crystal	symmetry	method	Poisson's ratio
LaCuTiN	P4/nmm	ML-r2SCAN	0.320
NbPdP	Pnma	ML-r2SCAN	0.346
CdAlSbTe	R3m	ML-r2SCAN+rVV10	0.305
NiGaSeF5	P-1	ML-r2SCAN+U	0.254
Pb3SCl3F	P21/m	ML-r2SCAN+rVV10	0.331
Ti8SiSnN5	R3m	ML-r2SCAN	0.256
SrVIn3	I4mm	ML-r2SCAN	0.281
AuAlO4	Cmmm	ML-r2SCAN	0.290
La2Rh3Ir3Be4	P2/m	ML-r2SCAN	0.305
Pd3O5F	Pmn21	ML-r2SCAN+U	0.350
La2AlSb	Cmcm	ML-r2SCAN+rVV10	0.269
CoRh2V4	P4/mmm	ML-r2SCAN	0.322